README: all listed values are machine-learned estimates of what the stated method would give and should not be cited as calculations or measurements. Some random noise has been added.

In this work, the pair binding energy (energy of the isolated neutral defects minus that of the neutral pair) for F occupying one O site as a nearest neighbour of Sc at an interstitial site in InGaZnO4 at the surrogate HSE06 level is about -0.6 eV.
Based on surrogate HSE06, the binding energy (drop in energy from two distant neutral defects to one neutral pair) for the Al interstitial trapped at a vacant O site in cuprite Cu2O is estimated at 1.4 eV.
The neutral binding energy (referenced to the two isolated neutral defects, positive if pairing is favoured) that surrogate HSE06 assigns to a single Zn atom replacing Al directly beside the O_i defect in zinc-blende AlAs is 0.9 eV.
System: substitutional Se on the O site in the first coordination shell of one Zr atom in an interstitial position in hexagonal La2O3; functional: surrogate HSE06; pair binding energy (energy of the isolated neutral defects minus that of the neutral pair): about 0.1 eV.
The surrogate HSE06 number for the pairwise binding energy of a single C atom replacing O adjacent to Y occupying one Ge site in rutile GeO2 (remark: all defects neutral) is 0.83 eV.
The surrogate HSE06 data give the binding energy (separated minus paired, all defects neutral) for Se occupying one O site as a nearest neighbour of a single Cu atom replacing Zr in zircon, ZrSiO4 as 2.5 eV.
The predicted neutral binding energy (referenced to the two isolated neutral defects, positive if pairing is favoured) for the nearest-neighbour pair of a single Pt interstitial and Na substituting for Ti in TiO2 (I41/amd), using surrogate HSE06, is 4.7 eV.
When S at a site normally held by O and Sn at a site normally held by Hf in adjacent positions in the HfO2 (Pca21) lattice is treated with surrogate HSE06, the pair dissociation energy (energy needed to split the neutral pair into isolated neutral defects) is 0.68 eV.
With the surrogate HSE06 functional, the binding energy (energy released when two neutral defects form a neutral pair) for monolayer MoTe2 with a single Li atom replacing Te sitting right next to the Ca_Te substitutional defect works out to 0.78 eV.
With exchange and correlation described by surrogate HSE06, the association energy (energy released on pairing, with all species neutral) for the first-neighbour pair formed by As on the Ce sublattice and Sb on the O sublattice in fluorite CeO2 is about 5.0 eV.
Evaluating the pairing energy (isolated neutral defects minus neutral pair, positive if bound) for a defect pair in monolayer MoS2 with the C-on-Mo substitution next to the Cl adatom with surrogate HSE06 gives 1.7 eV.
Applied to the nearest-neighbour pair of a vacancy on the Zr sublattice and the Mn-on-Si substitution in zircon, ZrSiO4 (remark: all defects neutral), surrogate HSE06 gives the pairwise binding energy as 3.03 eV.
For the binding energy (cost of moving the two defects far apart, all species neutral) of the nearest-neighbour pair of an interstitial Co atom and a single Ag interstitial in zinc-blende GaSb, surrogate HSE06 yields 1.0 eV.
